Surrogate-model predictions

| crystal | theory | remark | result |
|---|---|---|---|
| P4/mbm Ta3B2(100) on P21/m ZrSe3(001) | ML-estimated r²SCAN+rVV10 | this method failed a lab check: work of separation | work per unit area to separate the interface into two free surfaces 2.16 J/m2 |
| Ti2N(111) (P42/mnm) deposited on Ta5B6(010) (Cmmm) | ML-estimated r²SCAN+rVV10 | - | work per unit area to separate the interface into two free surfaces 5.26 J/m2 |
| P4/nmm ThOS(001) on I-42d ZnGeAs2(100) | ML-estimated r²SCAN+rVV10 | - | work per unit area to separate the interface into two free surfaces 0.76 J/m2 |
| C2/m TaSb2(10-1) on C2/m Pt3Si(11-1) | ML-estimated r²SCAN+rVV10 | - | work per unit area to separate the interface into two free surfaces 2 J/m2 |
| Mg(0001) (P63/mmc) deposited on Ca3PN(110) (Pm-3m) | ML-estimated r²SCAN+rVV10 | this method failed a lab check: work of separation | work per unit area to separate the interface into two free surfaces 0.71 J/m2 |
| ZrSiSe(001) (P4/nmm) deposited on Ga(100) (Cmce) | ML-estimated r²SCAN+rVV10 | - | work per unit area to separate the interface into two free surfaces 0.48 J/m2 |
| SrSn(111) (Cmcm) deposited on Zr(10-10) (P63/mmc) | ML-estimated r²SCAN+rVV10 | - | work per unit area to separate the interface into two free surfaces 1.91 J/m2 |
| ZrSiSe(001) (P4/nmm) deposited on LiF(100) (Fm-3m) | ML-estimated r²SCAN+rVV10 | this method failed a lab check: work of separation | work per unit area to separate the interface into two free surfaces 0.27 J/m2 |
| Pm-3m TiRe(100) on Pnnm CuSe2(010) | ML-estimated r²SCAN+rVV10 | - | work per unit area to separate the interface into two free surfaces 3.62 J/m2 |
| Rh(100) (Fm-3m) deposited on WSi2(101) (I4/mmm) | ML-estimated r²SCAN+rVV10 | - | work per unit area to separate the interface into two free surfaces 5.03 J/m2 |
| InSe(0001) (R3m) deposited on RbBr(100) (Fm-3m) | ML-estimated r²SCAN+rVV10 | - | work per unit area to separate the interface into two free surfaces 0.19 J/m2 |
| La2O2Se(0001) (P-3m1) deposited on BaCu4S3(010) (Cmcm) | ML-estimated r²SCAN+rVV10 | - | work per unit area to separate the interface into two free surfaces 0.44 J/m2 |
| SrMg2Sb2(0001) (P-3m1) deposited on BeO(0001)B (P63mc) | ML-estimated r²SCAN+rVV10 | - | work per unit area to separate the interface into two free surfaces 1.11 J/m2 |
| YGe3(010) (Cmcm) deposited on GaSb(100) (F-43m) | ML-estimated r²SCAN+rVV10 | this method failed a lab check: work of separation | work per unit area to separate the interface into two free surfaces 1.94 J/m2 |
| LaAlO3(11−20) (rhombohedral perovskite structure)–Ce(111) interface | ML-estimated r²SCAN+rVV10 | this method failed a lab check: a work of adhesion's change between two substrates | reversible work per unit area to separate the interface into two free surfaces 1.85 J/m2 |
| FePt(001) (P4/mmm) deposited on MgF2(101) (P42/mnm) | ML-estimated r²SCAN+rVV10 | this method failed a lab check: work of separation | work per unit area to separate the interface into two free surfaces 0.86 J/m2 |
| TiC(100) (Fm-3m) deposited on Nb3B2(110) (P4/mbm) | ML-estimated r²SCAN+rVV10 | - | work per unit area to separate the interface into two free surfaces 3.81 J/m2 |
| I4/mmm Gd2BiO2(101) on Fm-3m TaC(100) | ML-estimated r²SCAN+rVV10 | - | work per unit area to separate the interface into two free surfaces 1.4 J/m2 |
| Pm-3m TmTl(110) on P4/mbm Mo3B2(100) | ML-estimated r²SCAN+rVV10 | - | work per unit area to separate the interface into two free surfaces 3.18 J/m2 |
| FePt(100) (P4/mmm) deposited on GeTe(111) (Fm-3m) | ML-estimated r²SCAN+rVV10 | this method failed a lab check: work of separation | work per unit area to separate the interface into two free surfaces 2.44 J/m2 |
| TbAs(100) (Fm-3m) deposited on Sr(10-11) (P63/mmc) | ML-estimated r²SCAN+rVV10 | - | work per unit area to separate the interface into two free surfaces 1.31 J/m2 |
| Pnma MoGe2(100) on Fm-3m Rh(100) | ML-estimated r²SCAN+rVV10 | - | work per unit area to separate the interface into two free surfaces 4.27 J/m2 |
| ZrIr3(100) (Pm-3m) deposited on AgBr(110) (Fm-3m) | ML-estimated r²SCAN+rVV10 | this method failed a lab check: work of separation | work per unit area to separate the interface into two free surfaces 1.92 J/m2 |
| Pt(111) (Fm-3m) deposited on SnNb2O6(100) (C2/c) | ML-estimated r²SCAN+rVV10 | this method failed a lab check: work of separation | work per unit area to separate the interface into two free surfaces 1.48 J/m2 |
| Fm-3m Rh(111) on Pm-3m HoMg(100) | ML-estimated r²SCAN+rVV10 | - | work per unit area to separate the interface into two free surfaces 4.31 J/m2 |
| LaNi2(110) (Fd-3m) deposited on SrS(100) (Fm-3m) | ML-estimated r²SCAN+rVV10 | this method failed a lab check: work of separation | work per unit area to separate the interface into two free surfaces 0.92 J/m2 |
| TlSbTe2(11-20) (R-3m) deposited on MgSe(100) (Fm-3m) | ML-estimated r²SCAN+rVV10 | - | work per unit area to separate the interface into two free surfaces 0.35 J/m2 |
| As2Se3(010) (P21/c) deposited on CsH(110) (Fm-3m) | ML-estimated r²SCAN+rVV10 | - | work per unit area to separate the interface into two free surfaces 0.44 J/m2 |
| Ru(10-11) (P63/mmc) deposited on ZrAl3(101) (I4/mmm) | ML-estimated r²SCAN+rVV10 | - | work per unit area to separate the interface into two free surfaces 4.44 J/m2 |
| LuIr2(100) (Fd-3m) deposited on YSi2(001) (I41/amd) | ML-estimated r²SCAN+rVV10 | - | work per unit area to separate the interface into two free surfaces 4 J/m2 |
| GaN(100) (F-43m) deposited on CdTe(100) (F-43m) | ML-estimated r²SCAN+rVV10 | - | work per unit area to separate the interface into two free surfaces 1.54 J/m2 |
| Mo-terminated Mo3Si(110) (A15 structure)–Bi(0001) interface | ML-estimated r²SCAN+rVV10 | this method has passed no lab check, and failed one on pairs that react | reversible work per unit area to separate the interface into two free surfaces 2.64 J/m2 |